Estimated by a model fitted to DFT

[ML-predicted r²SCAN+rVV10] orthorhombic W₂C(010) on a monoclinic Pb₂O₃(101̄) substrate (remark: this method failed a lab check: work of separation): work of separation per unit area = 4.22 J/m^2